Estimated by a model fitted to DFT

{"compound": "ferroelectric orthorhombic hafnium oxide", "system": "defect pair of molybdenum incorporated on the hafnium sublattice and beryllium incorporated on the hafnium sublattice", "method": "ML-estimated hybrid DFT (HSE06)", "pairing energy (energy released on pairing) for Be_Hf²⁻ + Mo_Hf⁺ → (Be_Hf-Mo_Hf)⁻ [eV]": 0.71}